However they are worded, all statements below give machine-learned estimates of the named method's results, not calculations or measurements. Some random noise has been added.

When one Na atom in an interstitial position at the boundary between Si(001) and a film of AuAl2 (remark: an idealized interface) is treated with estimated r2SCAN, the segregation energy (final minus initial energy as the dopant leaves the semiconductor interior for the best interface site) is -0.76 eV.
The estimated r2SCAN functional places the segregation energy for an extra Cu atom between lattice sites in the interfacial region of La3Se4/Ge(001) (remark: an idealized interface) at about -1.3 eV.
Applied to substitutional B on the Si site at the La3In/Si(001) interface (remark: an idealized interface), estimated r2SCAN gives the best-site segregation energy as about -0.8 eV.
The entry for the Pd2Ge/Si(111) heterointerface hosting a single Fe interstitial (remark: an idealized interface) records the estimated r2SCAN interfacial segregation energy as -1.1 eV.
With the estimated r2SCAN functional, the interface segregation energy for an interstitial Zn atom at an interface site in the ZrGe/Si(001) stack (remark: an idealized interface) works out to about -3.0 eV.
Note on Sn on a host lattice site in the interfacial region of ErS/Si(111) (remark: an idealized interface): minimum segregation energy (interface minus semiconductor interior, at the most favourable site) with estimated r2SCAN is -0.2 eV.
With exchange and correlation described by estimated r2SCAN, the segregation energy per atom (most stable interface position minus a position inside the semiconductor) for the W_i defect at the interface that Si(110) forms with Ta (bcc) (remark: an idealized interface) is -3.4 eV.
Property: dopant segregation energy; system: one Ga atom in place of a host Si atom at the CoSi2/Si(110) interface (remark: an idealized interface); estimated r2SCAN value: about -0.54 eV.
For the segregation energy of an extra W atom between lattice sites at the interface of HfSi2 on SiGe(001) (remark: an idealized interface), estimated r2SCAN yields -3.0 eV.
The estimated r2SCAN prediction for the dopant segregation energy of the ZrSi/Ge(001) interface with a single Ni interstitial (remark: an idealized interface) is -2.1 eV.
Here the dopant segregation energy (best interface site relative to the semiconductor interior, negative if the interface is preferred) for one Al atom in place of a host Si atom at the interface that Si(001) forms with amorphous Ta0.6Si0.4O2.3 (remark: an idealized interface; a learned potential made the glass) is given by estimated r2SCAN as -1.32 eV.
For Ga on a host lattice site at the interface of IrGe on Ge(110) (remark: an idealized interface), the estimated r2SCAN dopant segregation energy (best interface site relative to the semiconductor interior, negative if the interface is preferred) is -0.7 eV.
Question: For TiIr3 on Si(001) with an extra C atom between lattice sites at the interface (remark: an idealized interface), what is the bulk-to-interface transfer energy (dopant energy at the best interface site minus that in the semiconductor) in estimated r2SCAN? Answer: -3.10 eV.
With exchange and correlation described by estimated r2SCAN, the segregation energy per dopant atom for V3Ge on Si(110) with an interstitial Co atom at the interface (remark: an idealized interface) is -2.6 eV.
The estimated r2SCAN result for the segregation energy (energy change on moving the dopant from inside the semiconductor to its most stable interface site) of a substitutional As atom at the interface of YPt2 on Si(110) (remark: an idealized interface) is about -0.69 eV.
Modelling one Cr atom in an interstitial position in the interfacial region of CoSi/Si(111) (remark: an idealized interface) with estimated r2SCAN, one finds that the segregation energy (minimum dopant energy over interface sites minus its energy within the semiconductor) is about -2.10 eV.
Going by estimated r2SCAN, the segregation energy (dopant energy at the best interface site minus that inside the semiconductor) for the amorphous Ba0.8La0.2O1.1/Si(001) interface with a single F interstitial (remark: an idealized interface; a learned potential made the glass) should be -3.29 eV.
Density functional theory with estimated r2SCAN puts the dopant segregation energy for an interface between ScGe (CrB type) and Si(001) containing interstitial vanadium (remark: an idealized interface) at -2.46 eV.
